formula	symmetry	functional	compression modulus [GPa]
PtMnTa₁₀	C2/m, monoclinic	ML-DFT (r2SCAN)	211
Au₆RhSn₇NbTi₃Y₃	Iba2, orthorhombic	ML-DFT (r2SCAN)	108
W₇Cr	Im3̄m, cubic	ML-DFT (r2SCAN)	311
GdNiGa4	Cmcm	ML-DFT (r2SCAN)	97
Sr₂N₂C	I4̄2m, tetragonal	ML-r²SCAN+rVV10	55
Ba₂SiGeSbAu	Fmmm, orthorhombic	ML-DFT (r2SCAN)	50
Li2V3Cr6O16	R32	ML-r²SCAN+U	163
AgZn₄HfCaSr₃	Amm2, orthorhombic	ML-DFT (r2SCAN)	36